Estimates, from a fitted model

Columns: ML-estimated atomic volume [Å^3]; ML-estimated Debye temperature [kelvins]
B4Cl3FeKO6: 15.40 358
K1.96Na0.04MgAsO4F: 14.54 395
GaGe2S5Sb: 24.5 233
Na6S4PdO16: 13.16 357
FeBH6C4N2F5: 10.54 321
ReSeTe: 22.5 244
CrCsI4 (P-62m): 40.5 104
cubic Al24BCu8Ho3 (Pm-3m): 16.02 457
Ni3BO5: 8.92 565
B2Ca3O12Zr3: 12.11 556
PrAu3H6C6O3N6: 14.57 186
C6H5CdAl8: 10.98 633
Ba3VCl2O5: 20.5 242
O10P3Pb2: 13.56 319
As3Cr3F6O12Y: 12.96 387
trigonal BGaS6Te (P-31c): 22.7 230